Mn (manganese) in I-43m, #217, Mo at infinite dilution by ML-r²SCAN → impurity solution energy relative to its pure element 0.0 eV